Ba2HfSnO6 (P-1) by ML-r2SCAN+SOC -> conduction-band spin-splitting constant α 0.0000 eV Å
MgBi2S4 (Cmcm) by ML-r2SCAN+SOC -> conduction-band spin-splitting constant α 0.0000 eV Å
K2Cu2GeS4 (P2/c) by ML-r2SCAN+SOC -> conduction-band spin-splitting constant α 0.0000 eV Å
K6OI2Cl2 (C2/m) by ML-r2SCAN+SOC -> conduction-band spin-splitting constant α 0.0000 eV Å
C11H16ClNb3O6S2 (P-1) by ML-r2SCAN+SOC -> conduction-band spin-splitting constant α 0.0000 eV Å
Rb3Ca2BiO6 (C2/m) by ML-r2SCAN+SOC -> conduction-band spin-splitting constant α 0.0000 eV Å
Sr2In2O5 (C2/m) by ML-r2SCAN+SOC -> conduction-band spin-splitting constant α 0.0000 eV Å
C12H10Ge4 (P-1) by ML-r2SCAN+SOC -> conduction-band spin-splitting constant α 0.0000 eV Å
C2H6CsNO4S2 (P2_1/c) by ML-r2SCAN+SOC -> conduction-band spin-splitting constant α 0.0000 eV Å
LiCoTeS (R3m) by ML-r2SCAN+SOC -> conduction-band spin-splitting constant α 0.1950 eV Å
Ba6RhSb2Br3 (C2/m) by ML-r2SCAN+SOC -> conduction-band spin-splitting constant α 0.0000 eV Å
C6H10Cu4Br4N8S2 (P-1) by ML-r2SCAN+SOC -> conduction-band spin-splitting constant α 0.0000 eV Å
(N2F5)4(As4O12) (P-1) by ML-r2SCAN+SOC -> conduction-band spin-splitting constant α 0.0000 eV Å
Cs4AuCl2Br (P2/m) by ML-r2SCAN+SOC -> conduction-band spin-splitting constant α 0.0000 eV Å
YMgVO5 (P2_1/c) by ML-r2SCAN+SOC -> conduction-band spin-splitting constant α 0.0000 eV Å
RbHSi2O5 (Pnma) by ML-r2SCAN+SOC -> conduction-band spin-splitting constant α 0.0000 eV Å
NH4(HF)7F (P21/c) by ML-r2SCAN+SOC -> conduction-band spin-splitting constant α 0.0000 eV Å
Cs2MgBr4 (P2_1/c) by ML-r2SCAN+SOC -> conduction-band spin-splitting constant α 0.0000 eV Å
Cs6OCl4 (R-3c) by ML-r2SCAN+SOC -> conduction-band spin-splitting constant α 0.0000 eV Å
Rb2LaScTe4 (P2/m) by ML-r2SCAN+SOC -> conduction-band spin-splitting constant α 0.0000 eV Å
C16H15FBa2Pd (C2/c) by ML-r2SCAN+SOC -> conduction-band spin-splitting constant α 0.0000 eV Å
Sn2Cu2TiS5 (C2/m) by ML-r2SCAN+SOC -> conduction-band spin-splitting constant α 0.0000 eV Å
Cs2LiIn3F12 (R-3m) by ML-r2SCAN+SOC -> conduction-band spin-splitting constant α 0.0000 eV Å
K2PdTe3S12 (R-3m) by ML-r2SCAN+SOC -> conduction-band spin-splitting constant α 0.0000 eV Å
Rb3Na16TlCl5F15 (Immm) by ML-r2SCAN+SOC -> conduction-band spin-splitting constant α 0.0000 eV Å
AgZn2BO4 (I-42m) by ML-r2SCAN+SOC -> conduction-band spin-splitting constant α 0.0749 eV Å
MgZn2SnHg3Te7 (P21) by ML-r2SCAN+SOC -> conduction-band spin-splitting constant α 0.4202 eV Å
Ca2MgB2S6 (C2/m) by ML-r2SCAN+SOC -> conduction-band spin-splitting constant α 0.0000 eV Å
BaCeAs2 (R-3m) by ML-r2SCAN+SOC -> conduction-band spin-splitting constant α 0.0000 eV Å
K2Si2Ru2Cl7F7 (P1) by ML-r2SCAN+SOC -> conduction-band spin-splitting constant α 0.0539 eV Å
C12H8F12Br2N2 (P-1) by ML-r2SCAN+SOC -> conduction-band spin-splitting constant α 0.0000 eV Å
K2LiTa3S3F12 (P-1) by ML-r2SCAN+SOC -> conduction-band spin-splitting constant α 0.0000 eV Å